Estimates from a network trained on simulations for real and hypothetical materials (not simulated directly).

[ML-r2SCAN] orthorhombic NiP₅Ti₂ (Pnma, orthorhombic): elastic tensor component C11 = 273 GPa
[ML-r2SCAN] tetragonal OSc₂Ti₂Y₂ (I4/mmm, tetragonal): elastic tensor component C11 = 131 GPa